Approximate values from a learned model for materials that may not exist:

With ML-r2SCAN+U, we obtain for F6 Sn1 V1 Zn1 (space group P-31c, no. 163) an electron effective mass m* of 0.64 m_e.
With ML-r2SCAN+rVV10, we obtain for Al3 Ba1 Li1 N4 (space group I4_1/a, no. 88) an electron effective mass m* of 0.86 m_e.
Calculations on C13H21NO3 (space group P2_1, no. 4) with ML-r2SCAN+rVV10 yield an electron effective mass m* of 7.7 m_e.
Calculations on Bi4 O17 S1 Sc6 (space group Pbcm, no. 57) with ML-r2SCAN yield an electron effective mass m* of 1.03 m_e.
Calculations on Mg4Fe3CrO10 (space group P21/c) with ML-r2SCAN+U yield an electron effective mass m* of 13.2 m_e.
With ML-r2SCAN+rVV10, we obtain for As1 Ca2 Hg1 Sb1 (space group Cmc2_1, no. 36) an electron effective mass m* of 0.171 m_e.
Calculations on Ho4 Mn6 O30 Th3 U2 (space group P-31m, no. 162) with ML-r2SCAN+U yield an electron effective mass m* of 10.6 m_e.
Calculations on K2Ti2O5 (space group C2/m) with ML-r2SCAN yield an electron effective mass m* of 3.6 m_e.
With ML-r2SCAN+rVV10, we obtain for Na2MgNiCl6 (space group P4/mmm) an electron effective mass m* of 5.4 m_e.
Calculations on Ag1 Co1 Fe1 K4 O5 Tl1 (space group C2/m, no. 12) with ML-r2SCAN+U yield an electron effective mass m* of 1.16 m_e.
With ML-r2SCAN, we obtain for Ag7 Nb1 Te6 (space group Pc, no. 7) an electron effective mass m* of 0.69 m_e.
Calculations on Co2 F1 H3 N2 (space group P-1, no. 2) with ML-r2SCAN+U+rVV10 yield an electron effective mass m* of 2.9 m_e.
With ML-r2SCAN+rVV10, we obtain for Cl5 Cs3 Hg1 (space group Pnma, no. 62) an electron effective mass m* of 0.91 m_e.
With ML-r2SCAN+rVV10, without spin-orbit coupling, over all directions, we obtain for MgZnAs2O7 (space group Pmmn) an electron effective mass m* of 0.40 m_e.
With ML-r2SCAN+rVV10, we obtain for BePOF9 (space group P63/m) an electron effective mass m* of 9.9 m_e.
Calculations on H20C10S3Br2O3 (space group P6_3/m, no. 176) with ML-r2SCAN+rVV10 yield an electron effective mass m* of 4.7 m_e.
Calculations on Al1 Br3 N1 S1 (space group P2_1/c, no. 14) with ML-r2SCAN+rVV10 yield an electron effective mass m* of 15.3 m_e.
Calculations on Er1 Lu1 O4 (space group Cm, no. 8) with ML-r2SCAN yield an electron effective mass m* of 1.77 m_e.
With ML-r2SCAN, we obtain for Mg3UN4 (space group P2/c) an electron effective mass m* of 11.7 m_e.
With ML-r2SCAN+U, we obtain for Fe1 Li3 O9 Te2 (space group C2/m, no. 12) an electron effective mass m* of 0.77 m_e.
With ML-r2SCAN+rVV10, we obtain for Co1 F6 Fr2 Rb1 (space group Immm, no. 71) an electron effective mass m* of 41 m_e.
With ML-r2SCAN, we obtain for Cs3LiTe4As4O24 (space group P-3) an electron effective mass m* of 0.63 m_e.
Calculations on F3 Mo1 O2 Tl1 (space group Imma, no. 74) with ML-r2SCAN yield an electron effective mass m* of 3.1 m_e.
Calculations on Sr1 Te5 Zn4 (space group P2_13, no. 198) with ML-r2SCAN+rVV10 yield an electron effective mass m* of 0.209 m_e.